Values estimated by a neural network for materials that may not exist.

When amorphous In54Sn18Zr15W13 oxide is calculated with ML-r2SCAN+rVV10 (remark: a learned potential made the glass), the Young's modulus (Y) is 104 GPa. When a-Si29.6Ba3.4Al2.2B2.2O48.7N13.8 is calculated with ML-r2SCAN+rVV10 (remark: a learned potential made the glass), the Young's modulus (Y) is 83 GPa. We ran ML-r2SCAN+rVV10 on a-Si26.3Zr7B3.7O44N18.9 (remark: a learned potential made the glass) and found that its Young's modulus (Y) is 105 GPa. We ran ML-r2SCAN+rVV10 on amorphous Si60Al21B19 oxide (remark: a learned potential made the glass) and found that its Young's modulus (Y) is 62 GPa. We ran ML-r2SCAN+rVV10 on amorphous As23Se44S33 (remark: a learned potential made the glass) and found that its Young's modulus (Y) is 12.4 GPa. When a-IGTO (Sn:In:Ga = 39:32:29) is calculated with ML-r2SCAN+rVV10 (remark: a learned potential made the glass), the Young's modulus (Y) is 120 GPa. We ran ML-r2SCAN+rVV10 on amorphous silicon-sulfur (41 at.% Si and 59 at.% S) (remark: a learned potential made the glass) and found that its Young's modulus (Y) is 17.9 GPa. When amorphous indium-arsenic-selenium (2 at.% In, 29 at.% As and 69 at.% Se) is calculated with ML-r2SCAN+rVV10 (remark: a learned potential made the glass), the Young's modulus (Y) is 14.5 GPa. We ran ML-r2SCAN+rVV10 on amorphous silicon-oxygen-hydrogen (24 at.% Si, 24 at.% O and 52 at.% H, 2.637 g/cm3) (remark: a learned potential made the glass) and found that its Young's modulus (Y) is 145 GPa. When amorphous tungsten-indium-selenium (36 at.% W, 20 at.% In and 44 at.% Se) is calculated with ML-r2SCAN+rVV10 (remark: a learned potential made the glass), the Young's modulus (Y) is 49.8 GPa. We ran ML-r2SCAN+rVV10 on a-Si-Ga-B-Al-O (cation ratio Si:Ga:B:Al = 65:15:13:7) (remark: a learned potential made the glass) and found that its Young's modulus (Y) is 60 GPa. When amorphous magnesium-boron (48 at.% Mg and 52 at.% B, 2.318 g/cm3) is calculated with ML-r2SCAN+rVV10 (remark: a learned potential made the glass), the Young's modulus (Y) is 114 GPa.